Learned estimates of DFT results for known or invented materials (not first-principles results).

formula	symmetry	functional	result
Cd2SnGeP4	I-4	ML-HSE06	refraction index 3.14
tetragonal YPdCuFe2	#119	ML-r2SCAN	plasmonic quality factor −ε1/ε2 at 633 nm 0.29
P6H16F4N2Sb	P21/c	ML-r²SCAN+rVV10	theoretical minimum κL 0.692 W/m-K
tetragonal LaGeTe2	#113	ML-r²SCAN+rVV10	estimated lowest direct bandgap 0.65 eV